Predictions of a model fitted to DFT for real and hypothetical materials

Formula	Space group	Functional	Formation enthalpy with spin-orbit coupling [eV/atom]
cubic Ti₃Co₄AgPt₆	Pm3̄n, cubic	ML-r2SCAN	-0.5
tetragonal Sr₄AuGa	P4/mmm, tetragonal	ML-r2SCAN	-0.4
tetragonal La₂Ni₄CuGe₃	P4̄m2, tetragonal	ML-r2SCAN	-0.6
tetragonal CuMg₂GaSe₄	I4̄, tetragonal	ML-r2SCAN+rVV10	-1.0
rhombohedral La₂InSb₂Pd₄	R3̄m, rhombohedral	ML-r2SCAN+rVV10	-0.9
rhombohedral Y₃SbYb₈	R3m, rhombohedral	ML-r2SCAN	-0.3
tetragonal YAu₂Ge	P42₁2, tetragonal	ML-r2SCAN	-0.7
tetragonal SnAuIn₂Te₄	I4̄, tetragonal	ML-r2SCAN+rVV10	-0.2
Ni3AuAs8	R-3	ML-r2SCAN	-0.2
tetragonal Y₃CoNi₂	P4/mmm, tetragonal	ML-r2SCAN	-0.2
orthorhombic La₂InGa₆	Cmmm, orthorhombic	ML-r2SCAN	-0.6
monoclinic K₂SrLaPu₂Ir₂O₁₂	P2₁, monoclinic	ML-r2SCAN	-2.5
Al6IrO12	R-3	ML-r2SCAN	-2.7
orthorhombic ordered Hg₀.₅Zn₀.₅S	Pmn2₁, orthorhombic	ML-r2SCAN	-0.5
triclinic Rb₂MgRaF₆	P1, triclinic	ML-r2SCAN+U	-3.5
trigonal RbAuPa₂S₅	P3̄1m, trigonal	ML-r2SCAN	-1.6